Estimates for ideal, clean interfaces

| crystal | theory | remark | work of separation [J/m²] |
|---|---|---|---|
| trigonal Ta2N (10-10) with a cubic V3Sn (110) overlayer | estimated r²SCAN+rVV10 | - | 5.28 |
| hexagonal LiO (0001) with a hexagonal CoSn (0001) overlayer | estimated r²SCAN+rVV10 | this method failed a lab check: work of separation | 0.92 |
| rhombohedral Th3N4 (01-15) with a cubic Ir (110) overlayer | estimated r²SCAN+rVV10 | this method failed a lab check: work of separation | 2.73 |
| orthorhombic SiSe2 (010) with a tetragonal Pt2Si (100) overlayer | estimated r²SCAN+rVV10 | this method failed a lab check: work of separation | 0.57 |
| hexagonal ZrTe (10-10) with a hexagonal YB2 (10-10) overlayer | estimated r²SCAN+rVV10 | - | 1.72 |
| cubic CuAu3 (100) with a cubic Cs (110) overlayer | estimated r²SCAN+rVV10 | - | 1.14 |
| cubic LaSb (100) with a cubic Mo (100) overlayer | estimated r²SCAN+rVV10 | - | 3.02 |
| tetragonal NbIr (101) with a tetragonal TiSb2 (110) overlayer | estimated r²SCAN+rVV10 | - | 2.99 |
| orthorhombic YSi (010) with a hexagonal NiAs (10-11) overlayer | estimated r²SCAN+rVV10 | - | 2.81 |
| cubic NaF (100) with a monoclinic MoO2 (100) overlayer | estimated r²SCAN+rVV10 | this method failed a lab check: work of separation | 0.74 |
| Pm-3n V3Ge(110) on Fm-3m Rh(111) | estimated r²SCAN+rVV10 | - | 5.79 |
| Ba (110)–TaN (10−11) (ε-TaN type) interface | estimated r²SCAN+rVV10 | this method has passed no lab check, and failed one on pairs that react | 1.93 |
| Fm-3m Cu(100) on Fm-3m Cs2ZrCl6(111) | estimated r²SCAN+rVV10 | this method failed a lab check: work of separation | 0.32 |
| Pm-3m Ni3Ge(111) on Im-3m Li(110) | estimated r²SCAN+rVV10 | - | 2.18 |
| cubic NbN (100) with a cubic ZrC (100) overlayer | estimated r²SCAN+rVV10 | - | 1.63 |
| orthorhombic Bi2Al4O9 (010) with an orthorhombic ScGe (010) overlayer | estimated r²SCAN+rVV10 | this method failed a lab check: work of separation | 1.65 |